Estimates, from a fitted model

# ML-estimated hardness [HV]; ML-estimated Debye θ [kelvin]; ML-estimated coefficient of thermal expansion [ppm/°C]; ML-estimated volume per atom [Å³]
Ta0.09Nb0.91O is 1305 519 6.7 12.3
Sn3As4 [Fd-3m] is 252 238 12.8 25
TaHfZr is 306 163 6.2 21
Ge0.8In0.2 [Fd-3m] is 357 254 11.2 23
SrMn6 is 403 313 20.9 16.7
Gd6Al7CdGe4Ru2 is 534 305 11.9 20
Cr13N2 is 984 540 9.2 11.2
Ca0.931Mg2.061Al0.0074Sn0.0006 is 208 362 21.0 29
RhZrTaNbAs4 is 636 340 9.6 17.3
Cs1.6Rb2.4Zn2Bi2Se7 is 101 148 27.3 33
MnGa2W is 457 364 12.1 14.3
Na2PRuPt3 is 451 220 14.5 17.3
V2TiO5 is 1085 578 12.6 10.4
Mg5Ir is 370 326 17.4 19.8
Er2CdSn2 is 291 236 14.4 25
PrSi6 is 802 452 8.0 19.7
BaSe6 [Pm-3m] is 90 162 21.1 29
Sr2Ce2TlCu4S8 is 301 274 13.5 21
SrErCuO3 [Cmcm] is 597 340 9.0 15.0
Al9Co10Cu is 582 575 11.7 11.8
HfNbTaFeZrC5 is 2042 558 7.8 11.3
La0.6Ca0.4B6 [Pm-3m] is 3008 852 5.4 10.0
Pt0.96Au0.04 [Fm-3m] is 94 233 9.0 15.2
PrB12 is 3422 990 5.5 8.4
CrSi1.9Ge0.1 is 1130 776 11.5 12.1
Tl3SbMoO6 is 156 167 20.6 19.1
Pt5.44Rh0.56 is 94 241 9.1 14.9
WSe0.06Y1.94 is 280 227 9.0 25
Tl2Sn(AuS3)2 is 96 154 16.7 25
Li3B2 is 341 606 24.7 12.5
ZrBe12 [I4/mmm] is 1293 975 8.9 9.1
CaBa0.06Mg1.94Sb2 is 283 284 15.2 29